MoPdTi$_2$ (P4/mmm)
functional: ML-r2SCAN meta-GGA
absorption cross section per particle volume (C$_{abs}$/V) for a small sphere immersed in water, 400 to 700 nm: 11.2 μm²/μm³

I$_6$K$_2$Te (Fm$\bar{3}$m)
functional: ML-r2SCAN+rVV10
energy of the next conduction band above the lowest one: 1.04 eV

F$_6$HfZn (P$\bar{1}$)
functional: ML-r2SCAN meta-GGA
transverse sound velocity: 2.09 km s⁻¹

Sn$_3$TaZr$_{12}$ (Pmmm)
functional: ML-r2SCAN meta-GGA
root mean square (RMS) electron velocity on the Fermi surface: 2.16 ×10⁵ m/s

BaRh$_2$Si$_2$Sr (P$\bar{3}$m1)
functional: ML-r2SCAN+rVV10
minimum principal-axis bare plasma energy ħω_p,min: 1.24 eV

Cr$_2$MnTe$_6$Ti (R3)
functional: ML-r2SCAN+rVV10
predicted band gap including spin-orbit coupling: 0.00 eV

Ir(001) on a HfC(110) substrate
functional: ML-r2SCAN+rVV10
interfacial distance: 1.77 Å

Tb2MgVO6 (P21/c)
functional: ML-r2SCAN+U
lattice vibrational free energy at 50 K: 65.7 meV/atom

AlGeNi$_4$Pd$_2$ (P4/mmm)
functional: ML-r2SCAN meta-GGA
absorptive part of the interband relative permittivity at 1 eV: 51.1

Fe(110) on a corundum-type Ga$_2$O$_3$(0001) substrate
functional: ML-r2SCAN+rVV10
remark: this method failed a lab check
wetting angle θ: 113 degrees

AuGaHfNi (F$\bar{4}$3m)
functional: ML-r2SCAN meta-GGA
Poisson's ratio (μ): 0.438

Ca$_4$O$_5$Zn (R$\bar{3}$m)
functional: ML-DD-r2SCANH with spin-orbit coupling
energy by which the lowest direct gap exceeds the band gap with the DD-r2SCANH functional: 0.020 eV